Estimated by a model fitted to DFT

Calculations on Co on C's site next to a vacancy of Si in 4H-SiC (P63mc) with surrogate HSE06 (remark: shallow levels aren't counted) yield a trap level Et − Ev (1-/0) of 1.75 eV.
With ML-predicted HSE06, we obtain for the Ba-vacancy pair (Ba_Al–V_O) in alpha-alumina (remark: shallow levels aren't counted) a trap level Et − Ev (2+/3+) of 0.19 eV.
Calculations on the In-Si pair (In_Al–Si_N) in aluminum nitride with surrogate HSE06 (remark: shallow levels aren't counted) yield a trap level Et − Ev (1+/2+) of 1.34 eV.
Calculations on the B-S pair (B_Zr–S_O) in m-zirconia with estimated HSE06 yield a binding energy for B_Zr[1-] + S_O[2+] ⇌ (B_Zr-S_O)[1+] (positive = bound) of 2.75 eV.
Calculations on the Be-Sc pair (Be_Hf–Sc_Hf) in monoclinic hafnium oxide (No. 14) with estimated HSE06 yield a binding energy for Fermi level at the host's own trapped hole's level (positive = bound) of 0.72 eV.
With surrogate HSE06, we obtain for the Se-Co pair (Se_O–Co_i) in zinc oxide (remark: shallow levels aren't counted) a trap level Et − Ev (1+/2+) of 1.34 eV.
Calculations on a pair made of a substitutional Pt dopant and the vanadium interstitial in silicon with ML-predicted HSE06 (remark: shallow levels aren't counted) yield a trap level Et − Ev (0/1+) of 0.62 eV.
With ML-estimated HSE06, we obtain for the Be-Na pair (Be_In–Na_In) in bixbyite indium oxide (No. 206) a binding energy for Fermi energy at mid-gap (positive = bound) of 0.95 eV.
Calculations on Ru migration by the vacancy mechanism in TaN (P-6m2) (WC-type, on N's site, paired with a vacancy of N) with estimated r2SCAN yield a migration barrier of 4.9 eV.
With ML-predicted HSE06, we obtain for the P-Si pair (P_Ge–Si_i) in zinc-blende Si0.5Ge0.5 (No. 216) (ordered alloy structure) (remark: shallow levels aren't counted) a trap level Et − Ev (0/1+) of 0.8 eV.
Calculations on the N-Se pair (N_S–Se_S) in 2H-tungsten disulfide (No. 194) with ML-predicted HSE06 (remark: shallow levels aren't counted) yield a trap level Et − Ev (1-/0) of 0.16 eV.
Calculations on interstitial Cr next to interstitial Cr in diamond-cubic Ge (Fd-3m) with ML-predicted HSE06 (remark: shallow levels aren't counted) yield a trap level Et − Ev (0/1+) of 0.58 eV.
With ML-predicted HSE06, we obtain for C on O's site next to Y on Si's site in HfSiO4 (I41/amd) a binding energy for Fermi energy at the valence band edge (positive = bound) of 2.57 eV.
Calculations on the As-Nb pair (As_O–Nb_Ti) in rutile titanium dioxide (No. 136) with surrogate HSE06 (remark: shallow levels aren't counted) yield a trap depth Ec − Et (0/2+) of 1.47 eV.
With ML-estimated HSE06, we obtain for P on Sb's site next to Re on Ga's site in zinc-blende GaSb (F-43m) a binding energy for Fermi energy at mid-gap (positive = bound) of 0.18 eV.
Calculations on the Al-Sc pair (Al_Zn–Sc_Zn) in zinc-blende ZnS (No. 216) with ML-estimated HSE06 (remark: shallow levels aren't counted) yield a trap level Et − Ev (0/1+) of 2.72 eV.
Calculations on the Ta-H pair (Ta_Al–H_i) in aluminum arsenide with surrogate HSE06 yield a binding energy for neutral defects (positive = bound) of 1.78 eV.
Calculations on the Al-W pair (Al_W–W_Se) in 2H-tungsten diselenide with ML-predicted HSE06 yield a binding energy for Fermi energy at the valence band edge (positive = bound) of 0.3 eV.
With ML-estimated HSE06, we obtain for C on N's site next to interstitial F in wurtzite GaN (P63mc) a binding energy for neutral defects (positive = bound) of 1.78 eV.
Calculations on the Cu-Fe pair (Cu_Si–Fe_Si) in α-quartz silica (No. 154) with surrogate HSE06 yield a binding energy for neutral defects (positive = bound) of 1.22 eV.
Calculations on C on Zr's site next to interstitial Na in HfZrO4 (Pc) (an ordered alloy) with surrogate HSE06 yield a binding energy for Fermi energy at mid-gap (positive = bound) of 1.1 eV.
Calculations on Be on Ga's site next to Br on As's site in zinc-blende GaAs (F-43m) with surrogate HSE06 (remark: shallow levels aren't counted) yield a trap level Et − Ev (1-/1+) of 1.27 eV.
Calculations on Mn on Ga's site next to a vacancy of Ga in InGaZnO4 (P2/m) (an ordered alloy) with estimated HSE06 (remark: shallow levels aren't counted) yield a trap level Et − Ev (1+/2+) of 0.39 eV.
Calculations on Mg on In's site next to interstitial Co in zinc-blende InP (F-43m) with ML-HSE06 (remark: shallow levels aren't counted) yield a trap level Et − Ev (0/1+) of 0.62 eV.